compound & method & remark & work of separation [J/m²] \\
\hline
rhombohedral Al$_{2}$O$_{3}$ (01-12)/IrF$_{3}$ (10-11) interface & ML-r2SCAN+rVV10 & this method failed a lab check & 2.0 \\